Compound, Space group, Case, Functional, Remark, Result
NiZr3O, Cmcm, -, ML-DFT-r2SCAN, -, heat of formation -1.39 eV per atom
a-Pt68Co10B22 (at.%), -, -, ML-DFT-r2SCAN, a learned potential made the glass; the modulus is about 15% above a fully relaxed glass's, Young modulus 115 GPa
(110)-oriented Mg2ScLa surface, Fm-3m, -, ML-r2SCAN+rVV10, -, surface formation energy 1.02 J/m2
rhombohedral Ba2PCl(0001) on a hexagonal AlN(0001)A substrate, -, -, ML-r2SCAN+rVV10, this method failed a lab check, ideal work of separation 1.25 J/m2
bilayer ZrSiTe4, -, -, ML-r2SCAN+rVV10, this method failed a lab check, W_sep 0.338 J/m2
ZrSi2O6, P-31m, -, ML-DFT-HSE06, -, electronic part of the relative permittivity (εel) 3.78
Pd(111) on a Ti-terminated Ti2SnC(0001) (211 MAX structure) substrate, -, -, ML-r2SCAN+rVV10, this method failed a lab check, ideal work of separation 5.64 J/m2
"Y on top of Al2O3, with 7 O/nm² at the interface", -, -, ML-DFT-r2SCAN, a learned potential made the glass, ideal work of separation with unrelaxed surfaces 3.22 J/m2
CaHfO3/Ba0.5Sr0.5Hf0.5Ge0.5O3 on SrSnO3(001), -, -, an ML model of a dielectric-dependent hybrid with spin–orbit coupling, this method failed a lab check, valence band step from the second layer to the first layer -0.03 eV
"hexagonal Yb3Si5(10-10) contact to hexagonal AlN(11-20), lattice match 2", -, -, ML-r2SCAN+rVV10 with HSE06 band edges, this method failed a lab check, ΦBn 2.71 eV
(001)-oriented FrBaSm63SbPt surface, P2/m, -, ML-DFT-r2SCAN, -, WF 2.72 eV
"In0.875Ga0.125P/In0.125Ga0.875As0.6875P0.3125, pseudomorphic on AlAs(001)", -, -, ML-HSE06 with spin–orbit coupling, this method failed a lab check, conduction band step from the first layer to the second layer 0.14 eV
ordered MgW0.5Mo0.5O3, P1, -, ML-r2SCAN+U, -, modulus of rigidity (G) 86 GPa
(100)-oriented Cs3AsS4 surface, Pnma, from the bulk band edges, ML-DFT-r2SCAN, -, VBM depth below vacuum 4.64 eV
Li3TaSe4, Cmcm, -, ML-r2SCAN+rVV10, -, modulus of rigidity (G) 9.7 GPa
film of rhombohedral NaInSe2(10-14) on cubic CsBr(110), -, -, ML-r2SCAN+rVV10 with HSE06 band edges, -, valence band step from the substrate to the film 1.29 eV